Task: estimate the ML-r2SCAN+rVV10 result for a-As-Te-Si-Se (31 at.% Te, 17 at.% Si and 11 at.% Se, balance As) (remark: a learned potential made the glass).
Answer: density 4.54 g/cm³

Q: What does ML-r2SCAN+rVV10 give for a-Si32Ba2.8O61.9N3.3 (remark: a learned potential made the glass)?
A: The density is 2.60 g/cm³.

Q: What does ML-r2SCAN+rVV10 give for amorphous B79P14Na7 oxide (remark: a learned potential made the glass)?
A: The density is 2.13 g/cm³.

Q: What does ML-r2SCAN+rVV10 give for amorphous titanium germanium yttrium oxide (Ti0.62Ge0.19Y0.19O1.905) (remark: a learned potential made the glass)?
A: The density is 4.30 g/cm³.

Q: What does ML-r2SCAN+rVV10 give for a-Al25.1Y16.1Si3.6O27.6N27.6 (remark: a learned potential made the glass)?
A: The density is 3.97 g/cm³.

Q: What does ML-r2SCAN+rVV10 give for a-(Zr0.7Si0.26Ti0.04)O2 (remark: a learned potential made the glass)?
A: The density is 4.59 g/cm³.

Task: estimate the ML-r2SCAN+rVV10 result for amorphous Zn63Ga26Sn11 oxide (remark: a learned potential made the glass).
Answer: density 5.63 g/cm³

Q: What does ML-r2SCAN+rVV10 give for amorphous indium silicon gallium hafnium oxide (In0.4Si0.31Ga0.16Hf0.13O1.72) (remark: a learned potential made the glass)?
A: The density is 5.55 g/cm³.

Q: What does ML-r2SCAN+rVV10 give for a-IGTO (Ga:In:Sn = 44:31:25) (remark: a learned potential made the glass)?
A: The density is 6.19 g/cm³.

Task: estimate the ML-r2SCAN+rVV10 result for amorphous La45P41Hf14 oxide (remark: a learned potential made the glass).
Answer: density 5.26 g/cm³

Q: What does ML-r2SCAN+rVV10 give for amorphous Ge15Se55S30 (remark: a learned potential made the glass)?
A: The density is 3.55 g/cm³.

Q: What does ML-r2SCAN+rVV10 give for Ag3Sb metallic glass (remark: a learned potential made the glass)?
A: The density is 8.50 g/cm³.

Q: What does ML-r2SCAN+rVV10 give for amorphous Hf69Fe24Sc7 oxide (remark: a learned potential made the glass)?
A: The density is 8.37 g/cm³.

Task: estimate the ML-r2SCAN+rVV10 result for amorphous zinc lanthanum bismuth oxide (Zn0.5La0.37Bi0.13O1.25) (remark: a learned potential made the glass).
Answer: density 6.45 g/cm³

Q: What does ML-r2SCAN+rVV10 give for a-Si32.2Ba10.2O23.6N34 (remark: a learned potential made the glass)?
A: The density is 3.65 g/cm³.

Task: estimate the ML-r2SCAN+rVV10 result for amorphous Si64Al28Ni8 oxide (remark: a learned potential made the glass).
Answer: density 2.50 g/cm³

Q: What does ML-r2SCAN+rVV10 give for a-Al21.9Si17.1B3.9O25.7N31.4 (remark: a learned potential made the glass)?
A: The density is 2.93 g/cm³.

Task: estimate the ML-r2SCAN+rVV10 result for amorphous tin zinc zirconium yttrium oxide (Sn0.47Zn0.26Zr0.17Y0.1O1.69) (remark: a learned potential made the glass).
Answer: density 6.07 g/cm³

Task: estimate the ML-DFT-r2SCAN result for a-P-Co-B-Zr (26 at.% Co, 10 at.% B and 8 at.% Zr, balance P) (remark: a learned potential made the glass).
Answer: density 5.07 g/cm³

Task: estimate the ML-r2SCAN+rVV10 result for a-Se-Te-As (16 at.% Te and 4 at.% As, balance Se) (remark: a learned potential made the glass).
Answer: density 4.54 g/cm³

Q: What does ML-r2SCAN+rVV10 give for amorphous Si oxynitride with 10% N (remark: a learned potential made the glass)?
A: The density is 2.32 g/cm³.

Q: What does ML-r2SCAN+rVV10 give for amorphous Hf94Nb6 oxynitride with 40% N (remark: a learned potential made the glass)?
A: The density is 9.76 g/cm³.

Q: What does ML-r2SCAN+rVV10 give for amorphous hafnium silicon lanthanum oxide (Hf0.72Si0.16La0.12O1.94) (remark: a learned potential made the glass)?
A: The density is 7.92 g/cm³.

Q: What does ML-r2SCAN+rVV10 give for amorphous zirconium yttrium scandium oxide (Zr0.6Y0.28Sc0.12O1.8) (remark: a learned potential made the glass)?
A: The density is 5.26 g/cm³.